Machine-learning estimates, not calculations

Q: What does ML-r2SCAN+rVV10 give for tetragonal Nb$_{4}$N$_{5}$ (100) on hexagonal indium nitride (0001)B (remark: this method failed a lab check: work of separation)?
A: The interface separation energy is 3.03 J m-2.

Q: What does ML-r2SCAN+rVV10 give for I-42d AgGaS2(101) on P42/mnm FeGa3(101)?
A: The interface separation energy is 1.36 J m-2.